{"formula": "rhombohedral KErTe2(0001)/cubic germanium telluride (100) interface", "xc": "ML-r2SCAN+rVV10 with HSE06 band edges", "remark": "4f levels left out", "valence band offset ΔEv (positive if lower in the substrate) [eV]": 0.53}
{"formula": "interface of ZnCdSe (Zn fraction 0.0625) with indium arsenide, pseudomorphic on Zn0.1875Cd0.8125Se(001)", "xc": "ML-HSE06 + spin-orbit coupling", "remark": "this method failed a lab check", "valence band offset ΔEv (positive if lower in the second layer) [eV]": -0.80}
{"formula": "Hf5GaGe4Mo2S3", "sg": "R3", "xc": "ML-r2SCAN", "electron-phonon resistivity at 300 K [μΩ·cm]": 75}
{"formula": "AlZn2As2PSe5", "sg": "C222", "xc": "ML-r2SCAN and r2SCAN+rVV10", "static k value": 10.6}
{"formula": "amorphous In51Sb24Zn16Si9 oxide", "xc": "ML-r2SCAN+rVV10", "remark": "a learned potential made the glass", "formation energy per atom [eV per atom]": -1.84}
{"formula": "Na5CrBr8", "sg": "Cmmm", "xc": "ML-r2SCAN+U+rVV10", "formation energy [eV per atom]": -1.54}
{"formula": "Ac14AlNi20Pd6C3", "sg": "R-3m", "case": "neutral Ac monovacancy, Ac-rich", "xc": "ML-r2SCAN", "energy of formation [eV]": 2.05}
{"formula": "interface of lanthanum yttrium oxide with Sr0.5Pb0.5Hf0.5Ti0.5O3, pseudomorphic on SrTiO3(001)", "xc": "an ML model of a dielectric-dependent hybrid + spin-orbit coupling", "remark": "this method failed a lab check", "conduction band offset ΔEc (positive if lower in the first layer) [eV]": -2.68}